Compound  Method  Remark  Hole barrier from the first layer into the second [eV]
β-In0.25Ga1.75O3/β-Al1.25Ga0.75O3 heterostructure (substrate: β-Al0.75Ga1.25O3(010))  an ML model of a dielectric-dependent hybrid + SOC  this method failed a lab check  0.07
Sr0.5Pb0.5Zr0.5Sn0.5O3/Sr0.5Pb0.5Zr0.25Sn0.75O3 heterostructure (substrate: Ba0.5Sr0.5ZrO3(001))  an ML model of a dielectric-dependent hybrid + SOC  this method failed a lab check  0.12
β-Al0.5In0.25Ga1.25O3/β-Al1.25Ga0.75O3 heterostructure (substrate: β-Al0.5Ga1.5O3(001))  an ML model of a dielectric-dependent hybrid + SOC  this method failed a lab check  0.30
β-Al0.75In0.5Ga0.75O3/β-In0.25Ga1.75O3 heterostructure (substrate: β-AlIn0.25Ga0.75O3(010))  an ML model of a dielectric-dependent hybrid + SOC  this method failed a lab check  0.09
β-Al0.75Ga1.25O3/β-Al0.5In0.5GaO3 heterostructure (substrate: β-Al1.25Ga0.75O3(010))  an ML model of a dielectric-dependent hybrid + SOC  this method failed a lab check  -0.28
SrZrO3/KTa0.25Sb0.75O3 heterostructure (substrate: SrTiO3(001))  an ML model of a dielectric-dependent hybrid + SOC  this method failed a lab check  0.32
LaGaO3/Sr0.5Pb0.5TiO3 heterostructure (substrate: K0.5Ag0.5NbO3(001))  an ML model of a dielectric-dependent hybrid + SOC  this method failed a lab check  -1.00
Ba0.5Sr0.5Hf0.5Ti0.5O3/NaTaO3 on SrHf0.75Ti0.25O3(001)  an ML model of a dielectric-dependent hybrid + SOC  this method failed a lab check  -0.09
K0.5Na0.5TaO3/KTaO3 on LaAlO3(001)  an ML model of a dielectric-dependent hybrid + SOC  this method failed a lab check  0.03
Sr0.5Pb0.5Zr0.75Ti0.25O3/K0.5Na0.5NbO3 heterostructure (substrate: CaHfO3(001))  an ML model of a dielectric-dependent hybrid + SOC  this method failed a lab check  0.85
Sr0.5Ca0.5TiO3/PbHf0.5Ti0.5O3 heterostructure (substrate: LaInO3(001))  an ML model of a dielectric-dependent hybrid + SOC  this method failed a lab check  -0.56
SrZrO3/LaAl0.5Lu0.5O3 on SrTiO3(001)  an ML model of a dielectric-dependent hybrid + SOC  this method failed a lab check  -0.68